These calculated values have been blurred a little, so none is exact.

Method: approximate r2SCAN; property: association energy for Sn(Ga)• + Va(O)× → (Sn(Ga)–Va(O))• (positive = bound); structure: a vacant O site paired with Sn on the Ga site in IGZO (P2/m, an ordered alloy); value: about 1.33 eV.
The approximate PBE0 functional places the association energy for Ti(Zr)′ + Va(O)• → (Ti(Zr)–Va(O))× (positive = bound) for a vacant O site paired with Ti on the Zr site in m-zirconia at 0.5 eV.
Method: approximate HSE06; property: association energy for Ge(Al)• + Nᵢ× → (Ge(Al)–Nᵢ)• (positive = bound); structure: the N self-interstitial paired with Ge on the Al site in wurtzite aluminum nitride; value: about 0.4 eV.
The approximate HSE06 prediction for the association energy for Mg(Al)× + Zn(Al)× → (Mg(Al)–Zn(Al))× (positive = bound) of Zn on the Al site paired with Mg on the Al site in wurtzite aluminum nitride (P6₃mc) is about 0.15 eV.
Note on a vacant O site paired with P on the Si site in zirconium silicate (I4₁/amd): association energy for P(Si)• + Va(O)′ → (P(Si)–Va(O))× (positive = bound) with approximate r2SCAN is about 1.9 eV.
Q: What is the approximate HSE06 association energy for Al(Zn)• + Cl(Se)• + 2 e⁻ → (Al(Zn)–Cl(Se))× (positive = bound) for Cl on the Se site paired with Al on the Zn site in cubic zinc selenide (remark: the host may rearrange around Al_Zn–Cl_Se(0))? A: about 0.55 eV.
The approximate r2SCAN functional places the association energy for Pt(Si)• + Oᵢ× → (Pt(Si)–Oᵢ)• (positive = bound) for interstitial O paired with Pt at a substitutional site in c-silicon at 0.4 eV.
[approximate HSE06] The association energy for Sc(Hf)× + Y(Zr)× → (Sc(Hf)–Y(Zr))× (positive = bound) for Sc on Hf's site next to Y on Zr's site in HfZrO4 (Pc, an ordered alloy) is 0.8 eV.
The approximate r2SCAN association energy for N(O)× + Sn(In)• → (N(O)–Sn(In))• (positive = bound) for Sn on the In site paired with N on the O site in IGZO (P2/m, an ordered alloy) is -0.58 eV.
[approximate r2SCAN] The association energy for Li(Ga)′ + Zr(Ga)• → (Li(Ga)–Zr(Ga))× (positive = bound) for Zr on the Ga site paired with Li on the Ga site in beta-gallium oxide is about 1.31 eV.
When Ti on the Ga site paired with N on the O site in β-gallium oxide is treated with approximate HSE06, the association energy for N(O)× + Ti(Ga)• → (N(O)–Ti(Ga))• (positive = bound) is about -0.5 eV.
For interstitial Li paired with the vacancy in alpha-germanium (remark: the atom fills the vacancy), approximate r2SCAN gives the association energy for Va(Ge)′′′ + Liᵢ• → (Va(Ge)–Liᵢ)′′ (positive = bound) as 1.18 eV.
Estimated association energy for Fermi energy at the conduction band edge (positive = bound) for Ca on the Al site paired with C on the Al site in alpha-alumina (remark: C_Al–Ca_Al(-6) can rearrange into a lower defect; C_Al–Ca_Al(-6) has rearranged away from the named sites; the host may rearrange around C_Al–Ca_Al(-6); C_Al–Ca_Al(-6) may not be converged; the host may rearrange around C_Al(-3)) (approximate HSE06): about 0.7 eV.
Modelling a vacant P site paired with Zn on the In site in zinc-blende indium phosphide with approximate HSE06, one finds that the association energy for Fermi energy at the conduction band edge (positive = bound) is 0.43 eV.
